* Bi3Al4As(101) surface (No. 121), from the bulk band edges: ML-r²SCAN+rVV10 VBM depth below vacuum 4.77 eV
* Y2AuGaO5 (P31m), (10-12) surface, from the bulk band edges: ML-r²SCAN+rVV10 VBM depth below vacuum 4.82 eV
* C12H12ClNO3(001) surface (No. 1), from the bulk band edges: ML-r²SCAN+rVV10 VBM depth below vacuum 5.51 eV
* CsCl-type BaS(211) surface, from the bulk band edges: ML-HSE06 VBM depth below vacuum 4.46 eV
* Hf2Sr2As3N(001) surface (No. 2), from the bulk band edges: ML-r²SCAN VBM depth below vacuum 3.17 eV
* RbLi2Be2F7 (P21/c), (021) surface, from the bulk band edges: ML-HSE06 VBM depth below vacuum 10.21 eV
* CoBa2SbO6(100) surface (No. 225), from the bulk band edges: ML-r²SCAN VBM depth below vacuum 4.07 eV
* SnNd2O5(201) surface (No. 62), from the bulk band edges: ML-r²SCAN (remark: 4f levels left out) VBM depth below vacuum 6.21 eV
* ZnCaSbF(101) surface (No. 129), from the bulk band edges: ML-r²SCAN VBM depth below vacuum 3.55 eV
* GaY3OS5(210) surface (No. 62), from the bulk band edges: ML-r²SCAN VBM depth below vacuum 6.15 eV
* Zn6V2NbN9(021) surface (No. 1), from the bulk band edges: ML-r²SCAN VBM depth below vacuum 5.44 eV
* V3Sr5O12H(10-10) surface (No. 176), from the bulk band edges: ML-r²SCAN VBM depth below vacuum 5.95 eV
* BiZr6Te3I6Br3(10-17) surface (No. 166), from the bulk band edges: ML-r²SCAN VBM depth below vacuum 4.31 eV
* Mn3Na2I8(0001) surface (No. 166), from the bulk band edges: ML-HSE06 VBM depth below vacuum 6.13 eV
* MgGeP2O8(311) surface (No. 15), from the bulk band edges: ML-HSE06 VBM depth below vacuum 9.78 eV
* In8Y21La3Te42S6(010) surface (No. 12), from the bulk band edges: ML-HSE06 VBM depth below vacuum 5.49 eV